Machine-learning estimates, not calculations

## C2/c Cu6Sn5(001) on R-3m KPrO2(10-14)
estimated r2SCAN+rVV10 results
remark: this method failed a lab check: work of separation
W_sep: 0.8 J/m²

## hexagonal LaCu2(10-11)/orthorhombic LaScO3(001) interface
estimated r2SCAN+rVV10 results
remark: this method failed a lab check: work of separation
W_sep: 1.41 J/m²

## cubic YSb(100)/rhombohedral RbLaS2(10-14) interface
estimated r2SCAN+rVV10 results
remark: this method failed a lab check: work of separation
W_sep: 1 J/m²

## P63/mmc K3Bi(0001) on R-3m RbTmO2(0001)
estimated r2SCAN+rVV10 results
W_sep: 0.6 J/m²

## cubic Co2FeAl(110)/cubic SrTl(110) interface
estimated r2SCAN+rVV10 results
W_sep: 2.18 J/m²

## tetragonal SrCu2O2(100)/monoclinic ScAl3N4(010) [wurtzite (11-20)] interface
estimated r2SCAN+rVV10 results
W_sep: 2.32 J/m²

## cubic MgCu2(110)/monoclinic MoTe2(001) interface
estimated r2SCAN+rVV10 results
W_sep: 1.25 J/m²

## cubic Na2O(111)/orthorhombic RbO(011) interface
estimated r2SCAN+rVV10 results
W_sep: 0.24 J/m²

## Fd-3m LaRh2(100) on Fd-3m C(100)
estimated r2SCAN+rVV10 results
remark: this method failed a lab check: work of separation
W_sep: 4.84 J/m²

## hexagonal YSi2(10-11)/orthorhombic YGe3(001) interface
estimated r2SCAN+rVV10 results
W_sep: 1.51 J/m²

## hexagonal Ni3N(11-21)/tetragonal TeO2(100) interface
estimated r2SCAN+rVV10 results
remark: this method failed a lab check: work of separation
W_sep: 1.07 J/m²

## I4/mcm Zr2Ni(110) on Fm-3m VH2(111)
estimated r2SCAN+rVV10 results
W_sep: 3.08 J/m²

## CuAu(101)/TaN-ended Ta2N(−12−11) interface
estimated r2SCAN+rVV10 results
remark: this method has passed no lab check, and failed one on pairs that react
W_sep: 3.12 J/m²

## orthorhombic CrB(010)/cubic Ag(111) interface
estimated r2SCAN+rVV10 results
W_sep: 2.64 J/m²

## Au(111)/TiAl-ended Ti3AlC(001) interface
estimated r2SCAN+rVV10 results
remark: this method has passed no lab check, and failed one on pairs that react
W_sep: 3.02 J/m²

## cubic Ir(100)/tetragonal InGaAs2(001) [zincblende (100)] interface
estimated r2SCAN+rVV10 results
remark: this method failed a lab check: work of separation
W_sep: 3.28 J/m²

## I4/mcm CoSn2(101) on P63/mmc Dy(10-11)
estimated r2SCAN+rVV10 results
W_sep: 2.42 J/m²

## orthorhombic ZrGe(001)/cubic RuSi(110) interface
estimated r2SCAN+rVV10 results
remark: this method failed a lab check: work of separation
W_sep: 2.64 J/m²

## cubic RuAl(110)/hexagonal Tm(0001) interface
estimated r2SCAN+rVV10 results
W_sep: 3.91 J/m²

## Pm-3m ZrIr3(100) on I4/mcm RbN3(001)
estimated r2SCAN+rVV10 results
remark: this method failed a lab check: work of separation
W_sep: 1.3 J/m²

## hexagonal CdS(10-10)/orthorhombic InPO4(010) interface
estimated r2SCAN+rVV10 results
W_sep: 0.61 J/m²

## cubic LiZn(110)/cubic Cr(100) interface
estimated r2SCAN+rVV10 results
W_sep: 2.03 J/m²

## P-1 Nb2Se9(001) on P4/nmm BiOF(001)
estimated r2SCAN+rVV10 results
W_sep: 0.2 J/m²

## hexagonal Na3Sb(10-10)/rhombohedral MgCN2(01-12) interface
estimated r2SCAN+rVV10 results
W_sep: 0.31 J/m²

## cubic InTe(100)/tetragonal Ba2ZnN2(001) interface
estimated r2SCAN+rVV10 results
remark: this method failed a lab check: work of separation
W_sep: 0.78 J/m²

## orthorhombic Y3Ge4(001)/tetragonal Pd4Se(001) interface
estimated r2SCAN+rVV10 results
W_sep: 3.77 J/m²

## W(110) [Im-3m]/cubic CuBr(111)A interface
estimated r2SCAN+rVV10 results
remark: this method failed a lab check: work of separation
W_sep: 1.72 J/m²

## P63/mmc V2GaC(0001) on I41/amd Sn(110)
estimated r2SCAN+rVV10 results
W_sep: 3.13 J/m²

## rhombohedral NiS(11-20)/orthorhombic Cu2MgSiS4(010) interface
estimated r2SCAN+rVV10 results
remark: this method failed a lab check: work of separation
W_sep: 0.39 J/m²

## tetragonal Sn(110)/hexagonal WC(10-10) interface
estimated r2SCAN+rVV10 results
W_sep: 2.18 J/m²

## orthorhombic NiSi(001)/tetragonal Zr2Si(211) interface
estimated r2SCAN+rVV10 results
W_sep: 3.44 J/m²

## I4/mmm Pt2Si(112) on P6/mmm YGa2(10-11)
estimated r2SCAN+rVV10 results
W_sep: 2.77 J/m²